Machine-learning estimates, not calculations

Compound; Method; Remark; Ideal work of separation [J/m²]
rhombohedral NaHoS2 (0001) deposited on HfO2 (010) [Pbca]; ML-predicted r²SCAN+rVV10; -; 0.56
cubic LaMg (110) deposited on trigonal Er2O2Se (0001); ML-predicted r²SCAN+rVV10; this method failed a lab check: work of separation; 1.54
cubic SiC2N4 (100) deposited on cubic GeTe (100); ML-predicted r²SCAN+rVV10; -; 0.66
Pm-3m FeNi3(100) on P42/mnm MnF2(100); ML-predicted r²SCAN+rVV10; this method failed a lab check: work of separation; 1.08
cubic PdCu3 (100) deposited on orthorhombic CsPbBr3 (010); ML-predicted r²SCAN+rVV10; this method failed a lab check: work of separation; 0.92
tetragonal NbAs (001) deposited on tetragonal NbP (001); ML-predicted r²SCAN+rVV10; -; 6.45
tetragonal TiAl (001) deposited on orthorhombic SrHfO3 (010); ML-predicted r²SCAN+rVV10; this method failed a lab check: work of separation; 2.71
orthorhombic K2PtS2 (001) deposited on tetragonal AgTcO4 (001); ML-predicted r²SCAN+rVV10; -; 0.45
tetragonal MnPd (110) deposited on hexagonal NbAu2 (10-10); ML-predicted r²SCAN+rVV10; -; 3.71
P63/mmc Be(0001) on Pnma SrY2O4(001); ML-predicted r²SCAN+rVV10; this method failed a lab check: work of separation; 1.55
Rh(001) on CoSi(001) (FeSi structure); ML-predicted r²SCAN+rVV10; this method has passed no lab check, and failed one on pairs that react; 4.41
NiSi (210) covered by Ca (111); ML-predicted r²SCAN+rVV10; this method has passed no lab check, and failed one on pairs that react; 2.6
rhombohedral Bi (0001) deposited on hexagonal Ru7B3 (10-10); ML-predicted r²SCAN+rVV10; -; 2.09
WSi2 (001) covered by Tl (0001); ML-predicted r²SCAN+rVV10; this method has passed no lab check, and failed one on pairs that react; 1.52
orthorhombic LaCrO3 (001) deposited on hexagonal ZnO (11-20); ML-predicted r²SCAN+rVV10; -; 1.57
P63/mmc Ti2AlN(0001) on R-3c LaAlO3(10-14); ML-predicted r²SCAN+rVV10; this method failed a lab check: work of separation; 2.25